Surrogate-model predictions

We ran ML-estimated DFT-r2SCAN on migration of the Br$_{Ti}$–Vac$_{Ti}$ pair in rock-salt titanium nitride and found that its migration barrier is 3.53 eV.
We ran ML-predicted DFT-HSE06 on the Ni-As pair (Ni$_{i}$–As$_{Hf}$) in orthorhombic hafnium oxide (HfO$_2$) (space group Pca2$_1$) (remark: shallow levels aren't counted) and found that its E(-1/-3) - E$_{VBM}$ is 4.7 eV.